A fitted model's guesses

ordered Ag<sub>2</sub>ZnGe<sub>0.875</sub>Si<sub>0.125</sub>Te<sub>4</sub> in I-4, (102) face / ML-DFT-r2SCAN / surface energy σ 0.30 J m⁻²
Sr<sub>2</sub>Ti<sub>2</sub>In<sub>2</sub>Ge<sub>4</sub>Pd<sub>17</sub> in I4/mmm / ML-DFT-r2SCAN / bare plasma frequency ω<sub>pl</sub> 3.06 eV
H<sub>3</sub>CSN<sub>3</sub> in Aem2 / ML-r2SCAN+rVV10 / shear modulus 7.5 GPa
Ca9Y4BiSb6 in R-3m / ML-DFT-r2SCAN / incompressibility 40.1 GPa
Rh<sub>2</sub>P (110) [Fm-3m]/AlSb (110) [F-43m] / ML-r2SCAN+rVV10 with HSE06 band edges (remark: this method failed a lab check) / Schottky barrier height for electrons 0.95 eV
InSb on an a-SiO<sub>2</sub> substrate / ML-DFT-r2SCAN (remark: a learned potential made the glass; this method failed a lab check) / eWF 4.02 eV
NiRhCuSc in F-43m, Cu–Ni exchange defect, charge: 0 / ML-DFT-r2SCAN / defect formation energy E<sub>form</sub> of a closely spaced antisite pair -0.24 eV
bcc Cr, Ga at infinite dilution / ML-DFT-r2SCAN / enthalpy of dissolution of the solute from its elemental form -0.15 eV
In0.6875Al0.25Ga0.0625As/Al0.25Ga0.75As0.5Sb0.5 on InAs0.3125Sb0.6875(110) / ML-HSE06+SOC (remark: this method failed a lab check) / conduction band offset E<sub>c</sub>(Al<sub>0.25</sub>Ga<sub>0.75</sub>As<sub>0.5</sub>Sb<sub>0.5</sub>) − E<sub>c</sub>(In<sub>0.6875</sub>Al<sub>0.25</sub>Ga<sub>0.0625</sub>As) 0.31 eV
LaSb<sub>9</sub>Si<sub>2</sub> in I4<sub>1</sub>/amd / ML-DFT-r2SCAN / bare plasma frequency ω<sub>pl</sub> 3.27 eV
MnAl<sub>2</sub>O<sub>4</sub> in Ama2, (110) face, from the bulk band edges / ML-DFT-r2SCAN / valence band maximum below the vacuum level 6.06 eV
a-SiO<sub>2</sub>/a-HfO<sub>2</sub> (oxide layer: 50% Nb + 50% Ge) / ML-DFT-r2SCAN (remark: a learned potential made the glass; this method failed a lab check; the HfO2 is largely crystalline) / V<sub>t</sub> shift -0.146 V
Sn<sub>3</sub>BrF<sub>5</sub> in P2<sub>1</sub>/c / ML-DFT-r2SCAN / low-frequency dielectric constant 25.1
YAsO<sub>3</sub> in P2<sub>1</sub>/m / ML-MS2 / estimated energy gap 2.67 eV
Sn<sub>3</sub>O<sub>5</sub>Te in P2/m / ML-r2SCAN+rVV10 / incompressibility 78 GPa
Hf<sub>2</sub>TaC<sub>2</sub>P in P6<sub>3</sub>mc, neutral phosphorus vacancy (V<sub>P</sub>), P-rich regime / ML-DFT-r2SCAN / energy of formation 3.25 eV